ML-r²SCAN+rVV10 gives amorphous Ba72Al28 oxynitride with 64% N (remark: a learned potential made the glass) a mass density of 4.94 g cm⁻³.
ML-r²SCAN+rVV10 gives La6As3PS2 [C2/m] an estimated energy gap of 0.00 eV.